# Neural-network predictions for possibly hypothetical materials

1. Rh2As (space group P4/nmm), As and Rh on each other's sites, charge: 0: ML-r2SCAN energy to exchange two nearby atoms 3.86 eV
2. AlSi2 (space group P21/c), Si and Al on each other's sites, charge: 0: ML-r2SCAN energy to exchange two nearby atoms 1.09 eV
3. Y₃Ni₂Si₃ (space group Cmcm), (Ni_Si + Si_Ni) defect complex, charge: 0: ML-r2SCAN energy to exchange two nearby atoms 1.56 eV
4. Ni₇Ge₃ (space group Pmm2), (Ni_Ge + Ge_Ni) defect complex, charge: 0: ML-r2SCAN energy to exchange two nearby atoms 1.23 eV